Calculated results with some random noise added

With approximate HSE, we obtain for the W_Hf defect in polar orthorhombic hafnia [Pca21] a transition level above valence band (0/-1) of 5.14 eV.
Calculations on migration of the Ta_Ti–V_Ti pair in anatase titania (q = -3) with approximate r²SCAN (remark: The r2SCAN search in 96 sites also met a path whose top is at only about 2.3 eV) yield a migration barrier (along [1 0 0]) of 2.46 eV.
With approximate HSE, we obtain for a Ca_Al-N_O pair in corundum (aluminum oxide) a transition level below conduction band (-1/-2) of 3.4 eV.
Calculations on migration of the N_Si–V_Si pair in diamond-cubic silicon (q = -1, unpaired electrons: 2) with approximate HSE yield a migration barrier (in all three dimensions) of 2.79 eV.
Calculations on As on Ge's site next to P on Ge's site in diamond-cubic Ge [Fd-3m] with approximate HSE yield a binding energy (positive if they attract) (Fermi level at mid-gap) of -0.7 eV.
With approximate HSE, we obtain for B migration by the vacancy mechanism in GaN [P63mc] (wurtzite, on Ga's site, paired with a vacancy of Ga, charge -3) a migration barrier (in all three dimensions) of 1.81 eV.
With approximate HSE, we obtain for a Sc_Mg-Ti_Mg pair in periclase (magnesia) a transition level below conduction band (+3/+2) of 3.86 eV.
Calculations on Fe interstitial migration in bixbyite yttria (q = 0, unpaired electrons: 2) with approximate HSE yield a migration barrier (in all three dimensions) of 0.99 eV.
With approximate HSE, we obtain for a H_i-O_i pair in beta-gallium(III) oxide a binding energy (positive if they attract) (Fermi level at the conduction band's bottom) of 2.06 eV.
With approximate HSE, we obtain for Y on La's site next to a vacancy of La in hexagonal La2O3 [P-3m1] (remark: the host may rearrange around Y_La–v_La(0); the host may rearrange around v_La(0)) a binding energy (positive if they attract) (Y_La(0) + v_La(0) → Y_La–v_La(0)) of 0.07 eV.
Calculations on B interstitial migration in ordered ferroelectric Hf0.5Zr0.5O2 (q = +3) with approximate HSE yield a migration barrier (along [1 0 0]) of 0.82 eV.
With approximate r²SCAN, we obtain for F interstitial migration in zinc-blende boron nitride (q = +1) (remark: r2SCAN's barrier changed by +0.38 eV from the smaller supercell to the larger, so it may not be converged in the cell's size) a migration barrier (in all three dimensions) of 1.53 eV.